Surrogate-model predictions (not calculations)

InRh4Nb (space group Pmmm, #47); ML-r²SCAN; B/G ratio 2.49